Within ML-r2SCAN, rhombohedral Ba₇Sn(BO₃)₆ [R3̄] is found to have a mean sound velocity vm of 2.77 km s⁻¹.
tetragonal Sc-Mg-Pt compound Sc₅MgPt₄ [P4/mmm] was studied in ML-r2SCAN, where its mean sound velocity vm equals 2.38 km s⁻¹.
Within ML-r2SCAN+rVV10, Sm10Ta3FeSb4 [Cmce] is found to have a mean sound velocity vm of 2.22 km s⁻¹.
Within ML-r2SCAN, Hf6In2Ge8BRh4 [C2/m] is found to have a mean sound velocity vm of 2.76 km s⁻¹.
Within ML-r2SCAN+rVV10, Sb8ZnPd4S3 [R-3m] is found to have a mean sound velocity vm of 2.25 km s⁻¹.
monoclinic C₁₄H₁₄CdN₂Mg₅S₂ [C2/c] was studied in ML-r2SCAN+rVV10, where its mean sound velocity vm equals 2.86 km s⁻¹.
tetragonal YPd₂B₂Ni [I4/mmm] was studied in ML-r2SCAN, where its mean sound velocity vm equals 3.35 km s⁻¹.
monoclinic Sr₂SnTe₂Se₂ [P2₁/m] was studied in ML-r2SCAN+rVV10, where its mean sound velocity vm equals 1.89 km s⁻¹.
tetragonal Si₄MoMn₅ [P4/mmm] was studied in ML-r2SCAN, where its mean sound velocity vm equals 4.48 km s⁻¹.
Within ML-r2SCAN, tetragonal praseodymium nickel boride (PrNi₇B₃) [I4₁/amd] is found to have a mean sound velocity vm of 3.67 km s⁻¹.
Within ML-r2SCAN, Mn4C2PS [P-6m2] is found to have a mean sound velocity vm of 4.45 km s⁻¹.
trigonal Sr₆Fe₂Si₃Ni₁₇B₄ [P3m1] was studied in ML-r2SCAN, where its mean sound velocity vm equals 3.16 km s⁻¹.
Within ML-r2SCAN, trigonal Sr-Al compound SrAl₅ [P3̄m1] is found to have a mean sound velocity vm of 3.74 km s⁻¹.
LaMg3Ga [P21/m] was studied in ML-r2SCAN, where its mean sound velocity vm equals 2.82 km s⁻¹.
cubic Cr-Ga-Mo-Pt compound Cr₁₄GaMo₂Pt₇ [Fd3̄m] was studied in ML-r2SCAN, where its mean sound velocity vm equals 3.10 km s⁻¹.
monoclinic HfTl₇Cu₇Sb₁₄P₂ [P2/m] was studied in ML-r2SCAN, where its mean sound velocity vm equals 1.72 km s⁻¹.
Within ML-r2SCAN+U, trigonal copper iron titanium oxide (CuFe₂TiO₈) [P3̄1m] is found to have a mean sound velocity vm of 4.51 km s⁻¹.
monoclinic palladium platinum rhodium bromide (Pd₆Pt₂Rh₃Br₂) [C2/m] was studied in ML-r2SCAN, where its mean sound velocity vm equals 1.88 km s⁻¹.
Within ML-r2SCAN, monoclinic indium tantalum oxide (InTaO₂) [P2₁/c] is found to have a mean sound velocity vm of 2.38 km s⁻¹.
Within ML-r2SCAN, monoclinic Sc₃TiSb₂PPt₂ [P2/m] is found to have a mean sound velocity vm of 2.89 km s⁻¹.
Within ML-r2SCAN, La3Mn4P4 [Immm] is found to have a mean sound velocity vm of 3.37 km s⁻¹.
Within ML-r2SCAN, monoclinic zirconium gold sulfide (Zr₂AuS₂) [C2/m] is found to have a mean sound velocity vm of 2.61 km s⁻¹.
Within ML-r2SCAN, BaOGa4 [Pmma] is found to have a mean sound velocity vm of 2.55 km s⁻¹.
rhombohedral La₅Y₅Sb₈Te₂ [R3] was studied in ML-r2SCAN+rVV10, where its mean sound velocity vm equals 2.68 km s⁻¹.
Within ML-r2SCAN, Ti6Sb2P [P-3m1] is found to have a mean sound velocity vm of 3.19 km s⁻¹.
Within ML-r2SCAN, cubic Y₄IPt [F4̄3m] is found to have a mean sound velocity vm of 2.12 km s⁻¹.
orthorhombic La₆Sb₉O₂₉F₅ [Cmmm] was studied in ML-r2SCAN, where its mean sound velocity vm equals 3.87 km s⁻¹.
tetragonal Ag-Ti-In compound Ag₉TiIn₂ [P4/mmm] was studied in ML-r2SCAN, where its mean sound velocity vm equals 1.93 km s⁻¹.
Within ML-r2SCAN, rhombohedral Au-V compound Au₆V₇ [R3̄m] is found to have a mean sound velocity vm of 2.29 km s⁻¹.
Within ML-r2SCAN, tetragonal Co-Zn-Ga compound Co₄ZnGa₅ [P4/mmm] is found to have a mean sound velocity vm of 2.92 km s⁻¹.
trigonal Ba-Ag-Au-Ga compound BaAgAu₂Ga₂ [P3̄m1] was studied in ML-r2SCAN, where its mean sound velocity vm equals 1.88 km s⁻¹.
MnAg3Pd4 [I4/mmm] was studied in ML-r2SCAN, where its mean sound velocity vm equals 2.30 km s⁻¹.